Predictions of a model fitted to DFT (not calculations)

[ML-r²SCAN] InNi5Al4 (space group P4/mmm): plasma frequency = 6.38 eV